At the ML-r2SCANh level, Mg4HfGe5O16 (Cm) shows a predicted electronic band gap Eg with SOC included of 4.83 eV.